Output of a DFT surrogate for materials that may not exist (not first-principles results):

| Crystal | Space group | Case | Method | Remark | Result |
|---|---|---|---|---|---|
| glassy Si20.2Ge11.5Al4.3O51.8N12.1 | - | - | ML-r2SCAN+rVV10 | a learned potential made the glass | elastic modulus 87 GPa |
| Zr | P63/mmc | dilute Zn solute | ML-r2SCAN | - | enthalpy of dissolution of the solute from its elemental form -0.14 eV |
| In0.25Al0.625Ga0.125As/In0.3125Ga0.6875As0.5P0.5, pseudomorphic on GaAs(001) | - | - | ML-HSE06 + SOC | this method failed a lab check | electron barrier from In0.25Al0.625Ga0.125As into In0.3125Ga0.6875As0.5P0.5 -0.27 eV |
| bilayer AgAlP2Se6 | - | - | ML-r2SCAN+rVV10 | this method failed a lab check | reversible work of separation per unit interface area 0.257 J/m2 |